{"formula": "a-Ge₁₇S₂₈Te₅₅", "xc": "ML-r2SCAN+rVV10", "remark": "a learned potential made the glass", "energy of formation [eV/atom]": -0.03}
{"formula": "Cu₂Zr₂O₅", "sg": "No. 2", "xc": "ML-DFT-r2SCAN", "formation energy per atom [eV/atom]": -2.55}
{"formula": "Ta3Au on AlP(001)", "xc": "ML-r2SCAN with HSE06 band edges", "remark": "this method failed a lab check", "n-type Schottky barrier height [eV]": 0.57}
{"formula": "GeS2", "sg": "P42/nmc", "case": "P on S's site, in the growth that favours it most", "xc": "ML-r2SCAN+rVV10 with HSE06 band edges", "remark": "further charges may be stable", "energy of defect formation with the Fermi level at the gap centre [eV]": 1.00}
{"formula": "junction between KTaO₃ and La₀.₅Y₀.₅Ga₀.₅Sc₀.₅O₃, (001) orientation, at the in-plane lattice constant of AgNbO₃", "xc": "an ML model of a dielectric-dependent hybrid + SOC", "remark": "this method failed a lab check", "barrier height for holes going from the first layer to the second layer [eV]": -0.10}
{"formula": "LiPGa₃", "sg": "No. 165", "xc": "ML-DFT-HSE06", "formation energy per atom [eV/atom]": -0.30}
{"formula": "Hf₂Bi₂RuRh", "sg": "No. 216", "xc": "ML-DFT-HSE06", "estimated band gap [eV]": 0.00}
{"formula": "Ba₂GeF₈(10-1) slab", "sg": "No. 12", "case": "from the bulk band edges", "xc": "ML-DFT-HSE06", "IP [eV]": 9.50}
{"formula": "cubic YN (100)/rhombohedral KTbS₂ (10-14)", "xc": "ML-r2SCAN+rVV10", "remark": "this method failed a lab check", "separation work [J m-2]": 0.77}
{"formula": "BaSrS₂", "sg": "No. 141", "xc": "ML-DFT-r2SCAN", "shear modulus of elasticity [GPa]": 28.7}
{"formula": "K₃Na₃Gd₂I₆Br₆", "sg": "No. 146", "xc": "ML-r2SCAN+rVV10", "estimated band gap [eV]": 2.73}
{"formula": "Fe₆₈P₂₂Zn₁₀ metallic glass", "xc": "ML-DFT-r2SCAN", "remark": "a learned potential made the glass; the modulus is about 15% above a fully relaxed glass's", "Young's modulus E [GPa]": 138}
{"formula": "a-Si₀.₅₄La₀.₁₆Al₀.₁₆Mg₀.₁₄O₁.₇", "xc": "ML-r2SCAN+rVV10", "remark": "a learned potential made the glass", "Young's modulus E [GPa]": 82}
{"formula": "PdSn₃/GaP (001) Schottky contact", "xc": "ML-DFT-r2SCAN", "interface energy E_int [J m-2]": 0.76}
{"formula": "RuAl (110) deposited on AlF₃ (10−10) (rhombohedral trifluoride structure)", "xc": "ML-r2SCAN+rVV10 with HSE06 band edges", "n-type Schottky barrier height [eV]": 2.58}
{"formula": "Zr₃CoRh₂", "sg": "No. 123", "case": "Co/Rh site exchange, charge: 0", "xc": "ML-DFT-r2SCAN", "energy required to interchange two atoms on nearby lattice sites [eV]": 0.06}